- Hf$_{2}$Ir$_{2}$In$_{3}$Cr (Cm, monoclinic): ML-r2SCAN estimated band-gap energy 0.0 eV
- ZrO$_{2}$ with a crystalline Ir$_{3}$Zr metal gate, with 2 O/nm² at the interface: ML-r2SCAN (remark: a learned potential made the glass) unrelaxed W$_{sep}$ 3.9 J/m^2